CuCoZrS₄ in Imma by ML-r2SCAN -> mh* 1.0 m0